Surrogate-model predictions

orthorhombic V2MoO8(010)/tetragonal BaWO4(112) | ML-predicted r2SCAN+rVV10 | work of separation per unit area 0.88 J/m^2
P4/nmm ZrSiS(001) on Fm-3m ErAs(100) | ML-predicted r2SCAN+rVV10 | work of separation per unit area 0.71 J/m^2
Pm-3m TmTl(110) on P63/mmc Ru(0001) | ML-predicted r2SCAN+rVV10 | work of separation per unit area 3.42 J/m^2
P-3m1 CaMg2Bi2(0001) on P42/mnm CoF2(101) | ML-predicted r2SCAN+rVV10 | work of separation per unit area 0.88 J/m^2
monoclinic Hf2Te(001)/tetragonal Ta2B(101) | ML-predicted r2SCAN+rVV10 | work of separation per unit area 2.69 J/m^2
cubic Co2MnSi(110)/cubic Laves phase YPt2(110) | ML-predicted r2SCAN+rVV10 | work of separation per unit area 3.35 J/m^2
P-3m1 SrMg2Bi2(0001) on P3221 SiO2(01-11) | ML-predicted r2SCAN+rVV10 | work of separation per unit area 1.62 J/m^2
orthorhombic BaZnF4(010)/perovskite SrBiO3(010) | ML-predicted r2SCAN+rVV10 | work of separation per unit area 0.91 J/m^2
P63/mmc Pm(0001) on P42/nmc Nb4O5(201) | ML-predicted r2SCAN+rVV10 | work of separation per unit area 2.32 J/m^2
α-Al(111)/rhombohedral BaSnF6(01-12) | ML-predicted r2SCAN+rVV10 (remark: this method failed a lab check: work of separation) | work of separation per unit area 0.51 J/m^2
Pu2C3-type Y2C3(110)/orthorhombic BaMgF4(010) | ML-predicted r2SCAN+rVV10 (remark: this method failed a lab check: work of separation) | work of separation per unit area 1.12 J/m^2
fcc Cu(111)/CsCl-type SmRh(111) | ML-predicted r2SCAN+rVV10 | work of separation per unit area 3.09 J/m^2
α-W(110)/hexagonal BN(0001) | ML-predicted r2SCAN+rVV10 (remark: this method failed a lab check: work of separation) | work of separation per unit area 0.96 J/m^2
tetragonal NiF2(100)/cubic AlP(110) | ML-predicted r2SCAN+rVV10 | work of separation per unit area 1.1 J/m^2
interface between Rh(111) and YAlO3(001) | ML-predicted r2SCAN+rVV10 (remark: this method failed a lab check: a work of adhesion's change between two substrates) | interface separation energy 1.72 J/m^2
P6322 BaAl2O4(0001) on Pn-3m SiC2N4(111) | ML-predicted r2SCAN+rVV10 | work of separation per unit area 1.48 J/m^2
cubic BaO(100)/cubic Cu3NbS4(100) | ML-predicted r2SCAN+rVV10 | work of separation per unit area 1.04 J/m^2
monoclinic Ni3Sn4(100)/tetragonal Ba4Sb2O(001) | ML-predicted r2SCAN+rVV10 (remark: this method failed a lab check: work of separation) | work of separation per unit area 1.53 J/m^2
TaN(11-20) [P-6m2]/L12 VRh3(110) | ML-predicted r2SCAN+rVV10 | work of separation per unit area 4.09 J/m^2
P42/mnm IrO2(100) on C2/m CuNbO3(110) | ML-predicted r2SCAN+rVV10 (remark: this method failed a lab check: work of separation) | work of separation per unit area 1.96 J/m^2
P-6m2 WC(10-10) on P63/mmc C(0001) | ML-predicted r2SCAN+rVV10 | work of separation per unit area 0.67 J/m^2
rhombohedral KLaS2(10-11)/rhombohedral Bi4Te3(10-14) | ML-predicted r2SCAN+rVV10 | work of separation per unit area 0.48 J/m^2
cubic Laves phase ZrW2(100)/fcc Pd(111) | ML-predicted r2SCAN+rVV10 | work of separation per unit area 5.6 J/m^2
Pa-3 PdAs2(110) on R3m GeTe(11-20) | ML-predicted r2SCAN+rVV10 (remark: this method failed a lab check: work of separation) | work of separation per unit area 1.27 J/m^2